Approximate values from a learned model for known or invented materials (not simulated directly).

At the ML-r²SCAN level, La2Rh2Ge in C2/c shows a shear modulus μ of 22.9 GPa.

At the ML-r²SCAN level, Th2YKO6 in #164 shows a high-frequency dielectric constant ε_∞ (r2SCAN) of 3.76.

At the ML-r²SCAN level, Ir2Cr24Ti5Ta10Zr3 in #160 shows a predicted VBM–CBM gap of 0.00 eV.

According to ML-r²SCAN with HSE06 band edges, ScP in contact with AlN(000-1) (remark: this method failed a lab check) has a Φ_Bn of 2.09 eV.